| crystal | space group | case | method | remark | ionization potential [eV] |
|---|---|---|---|---|---|
| Cs6Po2PdCl18(021) slab | Cc | - | ML-r2SCAN+rVV10 | - | 6.6 |
| Rb4Br3F(001) slab | P2/c | - | ML-r2SCAN+rVV10 | - | 5.8 |
| Mg4PtO6(10-11) slab | R-3c | - | ML-r2SCAN | - | 4.7 |
| TaO2F(101) slab | Cc | - | ML-r2SCAN+rVV10 | - | 8.4 |
| Al2AsN | P-4m2 | (112) surface | ML-r2SCAN+rVV10 | - | 5.4 |
| CsMgGaTe3(001) slab | C2/c | - | ML-r2SCAN | - | 4.6 |
| Ga2ZrO5 | P-1 | (001) surface | ML-r2SCAN+rVV10 | - | 7.3 |
| Na2CrF8(111) slab | P-1 | - | ML-r2SCAN | - | 8.9 |
| Ga24Si5CO48 | P2/m | (10-2) surface | ML-r2SCAN | - | 7.8 |
| SrThN2(01-12) slab | R-3m | - | ML-r2SCAN+rVV10 | - | 2.5 |
| Cs2MgTe2(010) slab | Cmc2_1 | - | ML-r2SCAN+rVV10 | - | 3.1 |
| TiGa5BiO11(10-10) slab | P3_1 | - | ML-r2SCAN | - | 6.8 |
| Ag2ZnGeTe2S2(100) slab | C2 | - | ML-r2SCAN+rVV10 | - | 5.0 |
| HfZrScInO7(1-11) slab | P-1 | - | ML-r2SCAN | - | 6.7 |
| BaPr2ZnO5(211) slab | I4/mcm | - | ML-r2SCAN | 4f levels left out | 4.5 |
| Cu2CdGeTe2S2(010) slab | Pmn2_1 | - | ML-r2SCAN | - | 5.0 |